Surrogate-model predictions for real and hypothetical materials (not simulated directly).

ML-HSE06 on a learned potential's paths predicts that Zn migration by the vacancy mechanism in ZnC2O5 (space group C2) (charge: 2, path: the easiest) has a migration energy barrier of 1.11 eV. ML-r2SCAN with HSE06's shift predicts that a-Se42Sb35Si14Ge9 (remark: a learned potential made the glass; this method failed a lab check) has a predicted Tauc-plot optical bandgap of 0.81 eV. ML-r2SCAN+rVV10 with HSE06 band edges gives a Ni (111) coating on B2O3 (01−11) a φBn of 3.37 eV. ML-r2SCAN+rVV10 predicts that 1L MoS2 contacted by Ru (10-10) has an ideal work of separation (unrelaxed) of 1.84 J/m2. ML-DFT-PBEsol predicts that La6V4CuO20 (space group Cmmm) has a formation energy per atom of -2.95 eV atom⁻¹. ML-DFT (r2SCAN) gives a-Se41Te38Ge21 (remark: a learned potential made the glass) an εs of 14.6. ML-r2SCAN with hybrid band edges gives Ga0.6Al0.4O1.5 on a 4H-SiC substrate (remark: a learned potential made the glass; this method failed a lab check) a conduction band step from 4H-SiC to Ga0.6Al0.4O1.5 of -0.46 eV. ML-r2SCAN with HSE06's shift gives amorphous ZnO/Al2O3-doped SnO2 (7.2 mol% ZnO and 2.6 mol% Al2O3) (remark: a learned potential made the glass; this method failed a lab check) a predicted Tauc-plot optical bandgap of 2.22 eV. ML-r2SCAN+rVV10 gives Th3N4 (0001) grown on orthorhombic RhF3 (101) (remark: this method failed a lab check) an ideal work of separation (W_sep) of 2.68 J/m2. ML-r2SCAN, quasi-harmonic to first order gives Hf3Ni2Si3 (space group Cmcm) a mean linear thermal expansion coefficient at 300 K from r2SCAN of 8.0 ppm/K. ML-DFT (r2SCAN) predicts that Ba3CaAs2O9 (space group P1) has a static dielectric constant κ of 15.2. ML-DFT (r2SCAN) gives PtSn3S8 (space group P-3m1) a formation energy per atom of -0.48 eV atom⁻¹. ML-HSEsol gives CdInP4 (space group C2) an electronic part of the relative permittivity (εel) of 10.3. ML-r2SCAN+rVV10 with HSE06 band edges predicts that I-4 Cu2ZnSnSe4(100) on Pcca BiGaO3(010), fit 3 has a valence band step from BiGaO3 to Cu2ZnSnSe4 of 0.09 eV. ML-DFT (r2SCAN) predicts that the Mn8Au(110) surface (space group I4/mmm) has a surface energy per unit area of 1.52 J/m2. ML-r2SCAN+rVV10 with HSE06 band edges gives the MoP (0001)/Sr2ZnN2 (001) contact (remark: this method failed a lab check) a φBn of 0.45 eV. ML-DFT (r2SCAN) gives Ti8Mo2N11 (space group P1) a formation energy per atom of -1.59 eV atom⁻¹. ML-r2SCAN+rVV10 predicts that the Zr4VCrGa4(111) surface (space group Pmma) has a surface energy per unit area of 2.12 J/m2. ML-DFT (r2SCAN) predicts that Ag6Mo10O33 (space group P-1) (temp. 300 K) has a kL (no isotope scattering) of 0.77 W/m-K. ML-hybrid DFT (HSE06) predicts that O on S's site in Cd4SeS3 (space group Pmn21) (remark: further charges may be stable) has an acceptor ionization energy (0/-) of 2.56 eV. ML-r2SCAN+rVV10 predicts that Zr5Ge3 (0001) grown on AlAs (110) (remark: this method failed a lab check) has an ideal work of separation (W_sep) of 2.20 J/m2. ML-DFT (r2SCAN) predicts that the (10-11) surface of Ti2TcO6 (space group P-31m) has a surface energy per unit area of 1.25 J/m2. ML-DFT (r2SCAN) predicts that CrMn6GaN2 (space group P4/mmm) has a G of 78 GPa. ML-r2SCAN+rVV10 predicts that amorphous Sb57In14Se29 (remark: a learned potential made the glass) has a mass density ρm of 5.93 g/cc. ML-DFT (r2SCAN) predicts that La3IrO7 (space group Cmcm) has a G of 59 GPa. ML-DFT (r2SCAN) predicts that a-La2O3-Al2O3-Ta2O5 (18 mol% Al2O3 and 12 mol% Ta2O5, balance La2O3) (remark: a learned potential made the glass) has an εs of 22.7. ML-r2SCAN+rVV10 gives amorphous Al58Mg28Na14 oxide (remark: a learned potential made the glass) a Young modulus of 115 GPa. ML-r2SCAN+D3 predicts that amorphous As5Si3S92 (remark: a learned potential made the glass) has an E_form of -0.05 eV atom⁻¹. ML-DFT (r2SCAN) predicts that a neutral tungsten vacancy defect in W7Mo5 (space group Cmmm) (W-rich regime) has a formation energy E_f of 3.01 eV. ML-r2SCAN+rVV10 with HSE06 band edges predicts that the TaRu (101)/SrPo (100) contact (remark: this method failed a lab check) has a φBn of 0.43 eV. ML-r2SCAN+rVV10 with HSE06 band edges predicts that an AgMg (110) coating on WO3 (001) has a φBn of 0.10 eV. ML-DFT (r2SCAN) predicts that MgGaH5 (space group Pnma) has an isotopically pure average lattice thermal conductivity at 300 K (r2SCAN, BTE) of 2.91 W/m-K.